compound  space group  functional  remark  glass limit of κ_lat [W/m·K]
monoclinic MgBa2Si2O7  -  ML-r²SCAN  -  1.05
SnGa3Ir4Mg2  P-4m2  ML-r²SCAN  probably metallic, and in good metals electrons carry most of the heat  0.645
GaTa3Ce4AsN6  P-1  ML-r²SCAN  probably metallic, and in good metals electrons carry most of the heat  0.96
Sn13Fe4La3  Pm-3n  ML-r²SCAN  probably metallic, and in good metals electrons carry most of the heat  0.554
Ir2YGeSi  P4/nmm  ML-r²SCAN  probably metallic, and in good metals electrons carry most of the heat  0.817
CuAl7Sc2La5  C2/m  ML-r²SCAN  probably metallic, and in good metals electrons carry most of the heat  0.655
AuMo2N  Cmcm  ML-r²SCAN  probably metallic, and in good metals electrons carry most of the heat  1.04
Zn4Au5Pt  P4/mmm  ML-r²SCAN  probably metallic, and in good metals electrons carry most of the heat  0.519
Al3RhRu2Sc3  P-62m  ML-r²SCAN  probably metallic, and in good metals electrons carry most of the heat  0.87
Cu4La5  C2/m  ML-r²SCAN  probably metallic, and in good metals electrons carry most of the heat  0.344
C12F12AgN3Pt5  P-1  ML-r2SCAN+rVV10  -  0.502
As3B  Cmcm  ML-r²SCAN  probably metallic, and in good metals electrons carry most of the heat  0.822